Neural-network predictions.

[ML-r2SCAN+D3] a-Si26Te51Se23 (remark: a learned potential made the glass): estimated band gap (tail states excluded) = 1.45 eV
[ML-r²SCAN] La impurity in Mo at T = 650 K: intergranular segregation free energy = -2.15 eV